Estimates, from a fitted model

For each compound: ML-estimated band gap [eV]; ML-estimated thermal conductivity κ [W/(cm K)]
TmPO3.4S0.6 = 5.60, 0.0478
Eu5 Mn6 O4 S7 = 1.46, 0.0183
Ag1 Te2 Yb1 = 0.87, 0.0080
Sb0.5P0.5OsSe = 0.97, 0.078
Ca1 Mn1 O6 Te1 [P312] = 2.40, 0.052
Ga5 Se8 Tl1 = 2.37, 0.0082
CoLa1.8Nd0.2O4 = 3.03, 0.0214
TmCr0.95In0.05O3 [Pnma] = 3.26, 0.0362
SiSe2Cd3O10 = 4.30, 0.0163
Li6BiB6Se22 = 1.59, 0.0134
Sb0.97Bi0.03Cl5 [P63/mmc] = 2.73, 0.0104
CoSr3O4 = 2.47, 0.0277
Sr0.13Be0.87Se = 3.57, 0.058
Yb2Mg0.97Zn0.03S4 = 2.72, 0.0250
NdMg2InTe5 = 1.25, 0.0082
F5 H1 = 5.04, 0.0160
Na2VCuSe4 = 1.35, 0.0105
AgInSe1.8S0.2 = 1.33, 0.0056
Sr0.05Ca0.95ZrN2 = 1.87, 0.074
Eu0.25Sr0.75Te = 2.43, 0.0218
Cr1 Cu7 I1 Te5 = 0.66, 0.0102
B1 Bi1 O2 Se1 [Cmc21] = 2.01, 0.0180
Ag6 Br1 Cl1 I12 Zn3 = 3.12, 0.00283
Cd1 K1 Pr1 Te3 = 1.78, 0.0080
Cs2LiYF6 = 10.36, 0.0111
Pb1 S4 Y2 = 2.00, 0.0139
Ge1 Sb2 Zn1 = 0.54, 0.074
K2Ge(AuSe2)2 = 2.22, 0.0060
Ag0.06Cu0.94InSe2 = 1.01, 0.0354
Hg1 O4 Te1 = 2.53, 0.0400
Mn0.92Zn0.08O = 3.76, 0.0475
Rh4Bi0.8Eu1.2O9 = 0.95, 0.0342